{"compound": "a-Ba₂Ta₂O₇/GaN", "method": "ML-r2SCAN with hybrid band edges", "remark": "a learned potential made the glass; this method failed a lab check", "conduction band offset Ec(insulator) − Ec(semiconductor) [eV]": 1.9}
{"compound": "a-Ti₀.₇Hf₀.₃O₂/Ge₇Sn", "method": "ML-r2SCAN with hybrid band edges", "remark": "a learned potential made the glass; this method failed a lab check", "conduction band offset Ec(insulator) − Ec(semiconductor) [eV]": 1.7}
{"compound": "amorphous P0.6Ta0.4O2.5 on Si", "method": "ML-r2SCAN with hybrid band edges", "remark": "a learned potential made the glass; this method failed a lab check", "conduction band offset Ec(insulator) − Ec(semiconductor) [eV]": 1.5}
{"compound": "a-B₀.₇Mg₀.₃O₁.₃₅/GaP", "method": "ML-r2SCAN with hybrid band edges", "remark": "a learned potential made the glass; this method failed a lab check", "conduction band offset Ec(insulator) − Ec(semiconductor) [eV]": 3.0}
{"compound": "amorphous Si0.6Sc0.4O0.72N0.72 on GaAs", "method": "ML-r2SCAN with hybrid band edges", "remark": "a learned potential made the glass; this method failed a lab check", "conduction band offset Ec(insulator) − Ec(semiconductor) [eV]": 2.1}
{"compound": "a-Nb₀.₇Ga₀.₃O₂.₂/GaN", "method": "ML-r2SCAN with hybrid band edges", "remark": "a learned potential made the glass; this method failed a lab check", "conduction band offset Ec(insulator) − Ec(semiconductor) [eV]": 1.0}
{"compound": "a-Si₀.₆Al₀.₄O₁.₈/Si₃Ge", "method": "ML-r2SCAN with hybrid band edges", "remark": "a learned potential made the glass; this method failed a lab check", "conduction band offset Ec(insulator) − Ec(semiconductor) [eV]": 2.9}
{"compound": "a-Sr₀.₈B₀.₂O₁.₁/InAlAs₂", "method": "ML-r2SCAN with hybrid band edges", "remark": "a learned potential made the glass; this method failed a lab check", "conduction band offset Ec(insulator) − Ec(semiconductor) [eV]": 1.4}
{"compound": "a-Nb₀.₉Al₀.₁O₂.₄/InGaP₂", "method": "ML-r2SCAN with hybrid band edges", "remark": "a learned potential made the glass; this method failed a lab check", "conduction band offset Ec(insulator) − Ec(semiconductor) [eV]": 0.7}
{"compound": "a-B₂O₃/1L-MoS₂", "method": "ML-r2SCAN with hybrid band edges", "remark": "a learned potential made the glass; this method failed a lab check", "conduction band offset Ec(insulator) − Ec(semiconductor) [eV]": 3.8}
{"compound": "a-SiO₁.₇₁N₀.₁₉/GaSb", "method": "ML-r2SCAN with hybrid band edges", "remark": "a learned potential made the glass; this method failed a lab check", "conduction band offset Ec(insulator) − Ec(semiconductor) [eV]": 3.8}
{"compound": "a-ScN/GaN", "method": "ML-r2SCAN with hybrid band edges", "remark": "a learned potential made the glass; this method failed a lab check", "conduction band offset Ec(insulator) − Ec(semiconductor) [eV]": 0.2}
{"compound": "a-Si₀.₈Y₀.₂O₁.₉/InGaP₂", "method": "ML-r2SCAN with hybrid band edges", "remark": "a learned potential made the glass; this method failed a lab check", "conduction band offset Ec(insulator) − Ec(semiconductor) [eV]": 3.4}
{"compound": "a-Al₀.₅Sc₀.₅O₁.₀₉N₀.₂₇/Ge", "method": "ML-r2SCAN with hybrid band edges", "remark": "a learned potential made the glass; this method failed a lab check", "conduction band offset Ec(insulator) − Ec(semiconductor) [eV]": 2.4}
{"compound": "amorphous Hf2Nd2O7 on GaN", "method": "ML-r2SCAN with hybrid band edges", "remark": "a learned potential made the glass; this method failed a lab check; 4f levels left out", "conduction band offset Ec(insulator) − Ec(semiconductor) [eV]": 1.7}
{"compound": "amorphous Y0.8B0.2O1.5 on GaN", "method": "ML-r2SCAN with hybrid band edges", "remark": "a learned potential made the glass; this method failed a lab check", "conduction band offset Ec(insulator) − Ec(semiconductor) [eV]": 1.9}
{"compound": "a-Hf₀.₆La₀.₄O₁.₈/1L-MoSe₂", "method": "ML-r2SCAN with hybrid band edges", "remark": "a learned potential made the glass; this method failed a lab check", "conduction band offset Ec(insulator) − Ec(semiconductor) [eV]": 2.8}
{"compound": "a-La₀.₅Sm₀.₅O₁.₀₉N₀.₂₇/GaAs", "method": "ML-r2SCAN with hybrid band edges", "remark": "a learned potential made the glass; this method failed a lab check; 4f levels left out", "conduction band offset Ec(insulator) − Ec(semiconductor) [eV]": 1.2}
{"compound": "a-Hf₀.₉Nb₀.₁O₂.₀₅/GaN", "method": "ML-r2SCAN with hybrid band edges", "remark": "a learned potential made the glass; this method failed a lab check", "conduction band offset Ec(insulator) − Ec(semiconductor) [eV]": 1.5}
{"compound": "amorphous Hf0.6Sc0.4O1.31P0.33 on 4H-SiC", "method": "ML-r2SCAN with hybrid band edges", "remark": "a learned potential made the glass; this method failed a lab check", "conduction band offset Ec(insulator) − Ec(semiconductor) [eV]": 0.3}
{"compound": "a-Al₀.₈Sc₀.₂O₁.₅/4H-SiC", "method": "ML-r2SCAN with hybrid band edges", "remark": "a learned potential made the glass; this method failed a lab check", "conduction band offset Ec(insulator) − Ec(semiconductor) [eV]": 1.1}
{"compound": "a-B₀.₇La₀.₃O₁.₅/4H-SiC", "method": "ML-r2SCAN with hybrid band edges", "remark": "a learned potential made the glass; this method failed a lab check", "conduction band offset Ec(insulator) − Ec(semiconductor) [eV]": 2.2}
{"compound": "a-Ge₀.₉Hf₀.₁O₂/GaN", "method": "ML-r2SCAN with hybrid band edges", "remark": "a learned potential made the glass; this method failed a lab check", "conduction band offset Ec(insulator) − Ec(semiconductor) [eV]": 1.1}
{"compound": "a-Sr₀.₅Ta₀.₅O₁.₀₇N₀.₄₆/GaN", "method": "ML-r2SCAN with hybrid band edges", "remark": "a learned potential made the glass; this method failed a lab check", "conduction band offset Ec(insulator) − Ec(semiconductor) [eV]": 1.5}